# Predictions of a model fitted to DFT for materials that may not exist (not calculations)

Q: What does ML-r²SCAN+D3 give for amorphous Ge25Sb5S43Se27 (remark: a learned potential made the glass)?
A: The formation energy is -0.20 eV atom⁻¹.

Q: What does ML-r²SCAN give for Sc3CoC4/β-Ga2O3(-201)?
A: The specific interface energy γi is -3.94 J/m².